crystal & symmetry & case & theory & remark & result \\
\hline
AlGaBN3 & R3m & - & ML-r2SCAN shifted to the HSE06 gap & - & photon energy hν at the 10 per micron onset of direct absorption 5.82 eV \\
TaHfO & P4/nmm & - & ML-r2SCAN & - & volume 14.5 Å³/atom \\
Al2Rh3Nd & Imma & (101) face & ML-r2SCAN & - & directionally averaged tensile surface stress 1.76 N/m \\
CrMn2Li3Se6 & C2/m & - & ML-r2SCAN & - & estimated E_g^SOC 0.00 eV \\
NbNaRb2OF5 & I4mm & - & ML-r2SCAN shifted to the HSE06 gap & - & n(589 nm) 1.55 \\
Co2P2Se & P21/c & - & ML-r2SCAN+rVV10 & - & Fermi-level density of states 0.229 per eV per atom \\
NAs3 & P-1 & - & ML-r2SCAN & - & c_v at 298 K 0.362 kJ/(kg K) \\
Ag2Pd2La7 & Imm2 & - & ML-r2SCAN & - & smallest principal plasma frequency 1.61 eV \\
Ni3MoO6 & P21/c & - & ML-r2SCAN & - & estimated smallest direct gap 0.97 eV \\
Ti7Ca3Ge4 & C2/m & - & ML-r2SCAN & - & reflectance at 450 nm 46.5 % \\
Sn2FeZnV2 & Amm2 & - & ML-r2SCAN & probably metallic, and in good metals electrons carry most of the heat & minimum lattice thermal conductivity 0.87 W/m-K \\
NiCu2GaCrLa4Sb2 & P3m1 & - & ML-r2SCAN & - & stiffness matrix element C44 37.7 GPa \\